Neural-network predictions for known or invented materials (not first-principles results).

Mn1 O5 Sr3 [P4/nmm] by ML-r2SCAN+U -> predicted bandgap energy 1.16 eV
Ca1 Mg2 P2 [C2] by ML-r2SCAN -> predicted bandgap energy 1.77 eV
Ca2 Ge3 Pd5 [Cmc2$_1$] by ML-r2SCAN -> predicted bandgap energy 0.00 eV
BiGe3O6 [Cm] by ML-r2SCAN+U+rVV10 -> predicted bandgap energy 2.69 eV